Learned estimates of DFT results (not first-principles results):

According to ML-r²SCAN+rVV10, HfHSeCl [R3m] has a VB1–VB2 splitting of 0.748 eV. According to ML-r²SCAN+rVV10, Hg2K4Te3Se5 [I23] has a VB1–VB2 splitting of 0.001 eV. At the ML-r²SCAN+rVV10 level, TaPAsCl7 [P2_1/c] shows a VB1–VB2 splitting of 0.000 eV. According to ML-r²SCAN+rVV10, C26H40FeN2O2 [P-1] has a VB1–VB2 splitting of 0.058 eV. According to ML-r²SCAN+rVV10, CH10BN3 [I41/amd] has a VB1–VB2 splitting of 0.000 eV. According to ML-r2SCAN, CsRbTeO4 [Ama2] has a VB1–VB2 splitting of 0.002 eV. According to ML-r2SCAN, BiLaLi2Te [R-3m] has a VB1–VB2 splitting of 0.002 eV. According to ML-r2SCAN, RbKSF6 [P312] has a VB1–VB2 splitting of 2.161 eV. At the ML-r2SCAN level, WIn2Sr3O9 [P-3m1] shows a VB1–VB2 splitting of 0.004 eV. According to ML-r²SCAN+rVV10, GePb2Se3S3 [Cmmm] has a VB1–VB2 splitting of 0.053 eV. According to ML-r2SCAN, Ba2Tl2GeSe5 [I4/m] has a VB1–VB2 splitting of 0.160 eV. According to ML-r²SCAN+rVV10, Au2CdMg2Cs10Se19 [P-1] has a VB1–VB2 splitting of 0.017 eV. According to ML-r²SCAN+rVV10, Na2CsAt3 [C2/m] has a VB1–VB2 splitting of 0.006 eV. According to ML-r2SCAN, RbErP2S7 [P21/c] has a VB1–VB2 splitting of 0.001 eV. At the ML-r2SCAN level, Cu2BaF8 [I-4m2] shows a VB1–VB2 splitting of 0.002 eV. According to ML-r²SCAN+rVV10, VTiRb2TeSe7 [C2] has a VB1–VB2 splitting of 0.150 eV. According to ML-r²SCAN+rVV10, Ag8Sc8RbK7Cl40 [C2/c] has a VB1–VB2 splitting of 0.001 eV. According to ML-r2SCAN, WRaO4 [I4_1/a] has a VB1–VB2 splitting of 0.000 eV. At the ML-r²SCAN+rVV10 level, Sn2CaI6 [R-3m] shows a VB1–VB2 splitting of 0.365 eV. According to ML-r²SCAN+rVV10, In3AlS6 [I41/amd] has a VB1–VB2 splitting of 0.004 eV. At the ML-r²SCAN+rVV10 level, SnBaLi2Se4 [I-42m] shows a VB1–VB2 splitting of 0.392 eV. According to ML-r2SCAN, Ba2PO3N [Immm] has a VB1–VB2 splitting of 0.579 eV. At the ML-r²SCAN+rVV10 level, BeKRb2Br5 [I4/mcm] shows a VB1–VB2 splitting of 0.005 eV. According to ML-r2SCAN, strontium selenite [Cc] has a VB1–VB2 splitting of 0.024 eV. According to ML-r²SCAN+rVV10, Tl5Ag3As4S12 [C2/c] has a VB1–VB2 splitting of 0.002 eV. At the ML-r²SCAN+rVV10 level, Ni2CdO2BrCl [Cm] shows a VB1–VB2 splitting of 0.234 eV. At the ML-r²SCAN+U+rVV10 level, C2H8N2O7Ti2Zn2 [P2_1] shows a VB1–VB2 splitting of 0.001 eV. According to ML-r2SCAN, ZrInLiSe3 [Cmcm] has a VB1–VB2 splitting of 0.468 eV. At the ML-r²SCAN+rVV10 level, CuTb3GeSe7 [P6_3] shows a VB1–VB2 splitting of 0.000 eV. At the ML-r²SCAN+rVV10 level, erniggliite (SnTl2As2S6) shows a VB1–VB2 splitting of 0.094 eV. According to ML-r²SCAN+rVV10, phosphorus(V) sulfide [C2/c] has a VB1–VB2 splitting of 0.005 eV. According to ML-r²SCAN+rVV10, MgH4S2I2 [Cmm2] has a VB1–VB2 splitting of 0.093 eV.